Estimated by a model fitted to DFT

bulk 2H-tungsten diselenide, Inᵢ migration, 1+ charge state
functional: ML-predicted r2SCAN
migration barrier: 1.38 eV

tetragonal tin monoxide, Nᵢ migration, 1+ charge state
functional: estimated HSE06
migration barrier: 1.48 eV

Al2O3 [R-3c], Co migration by the interstitial mechanism, corundum, charge +2
functional: ML-r2SCAN
migration barrier: 3.22 eV

zinc telluride, Pdᵢ migration, 2+ charge state
functional: ML-r2SCAN
migration barrier: 0.67 eV

Cu2O [Pn-3m], Ar migration by the interstitial mechanism, cuprite, charge 0
functional: estimated r2SCAN
migration barrier: 0.3 eV

bulk 2H-molybdenum disulphide, Wᵢ migration, 6+ charge state
functional: ML-predicted r2SCAN
migration barrier: 1.61 eV

rutile germania, Crᵢ migration, 1+ charge state
functional: ML-r2SCAN
migration barrier: 0.58 eV

polar orthorhombic hafnia, Agᵢ migration, 1- charge state
functional: estimated r2SCAN
migration barrier: 1.22 eV